Machine-learning estimates, not calculations

## diamond-cubic Ge [Fd-3m], C on Ge's site next to Zn on Ge's site
surrogate hybrid DFT (HSE06) results
pairing energy (positive means attraction) for C_Ge[0] + Zn_Ge[2−] → (C_Ge-Zn_Ge)[2−]: 0.4 eV

## m-HfO2, P-Ti pair (P_O–Ti_Hf)
estimated hybrid DFT (HSE06) results
pairing energy (positive means attraction) for P_O[3+] + Ti_Hf[0] → (P_O-Ti_Hf)[3+]: 1.45 eV

## h-BN, C-Ni pair (C_B–Ni_i)
ML-estimated hybrid DFT (HSE06) results
pairing energy (positive means attraction) for neutral pair from neutral constituents: 1.02 eV

## wurtzite BeO [P63mc], Hf on Be's site next to S on O's site
estimated hybrid DFT (HSE06) results
pairing energy (positive means attraction) for Hf_Be[2−] + S_O[2−] → (Hf_Be-S_O)[4−]: 1.01 eV